ML-DFT (r2SCAN) predicts that the Be<sub>7</sub>SiN<sub>6</sub> (111) surface [C222, #21] has an ionization energy of 5.18 eV.